ML-HSE06 with spin-orbit coupling where it matters, averaged at 300 K, over all directions gives SrYAgSe3 (Pnma) a mean hole mass in HSE06 of 0.72 mₑ.
ML-r2SCAN+rVV10 predicts that C₅H₁₁GdO₈ (P2₁/m) has a hole mass of 8.0 m_e.